amorphous Zr₃₀.₁Al₄.₈Sc₂.₂O₄₇.₂N₁₅.₇ by ML-r2SCAN meta-GGA (remark: a learned potential made the glass) => static k value 24.8
trigonal HgPdSeO₆ (101̄2) surface in P3̄1c by ML-r2SCAN+rVV10 => VBM depth below vacuum 7.13 eV
hexagonal Sc₂InTe in P6₃/mmc by ML-r2SCAN meta-GGA => formation energy from the elements -0.86 eV atom⁻¹
amorphous Hf₁₉Al₁₃.₅K₆.₂O₆₁.₃ by ML-r2SCAN+rVV10 (remark: a learned potential made the glass) => mass density ρ_m 6.48 g cm⁻³
AgMg(110)/carbon(111) (diamond structure) interface by ML-r2SCAN+rVV10 (remark: this method failed a lab check) => ideal work of separation (W_sep) 1.01 J/m2
tetragonal zinc germanium phosphide (110) covered by titanium dioxide (100) [P4₂/mnm] by ML-r2SCAN+rVV10 with HSE06 band edges => valence-band offset (TiO₂ minus ZnGeP₂) -2.54 eV
orthorhombic Y₄GeO₈ in Pnma, hydrogen interstitial (Hᵢ), in the growth limit that most favours this defect by ML-r2SCAN with HSE06 band edges (remark: further charges may be stable) => formation energy ΔE_f with the Fermi level at the center of the bandgap 0.84 eV
thallium(0001)/palladium silicide (112̄1) (Fe2P structure) interface by ML-r2SCAN+rVV10 (remark: this method failed a lab check) => ideal work of separation (W_sep) 1.58 J/m2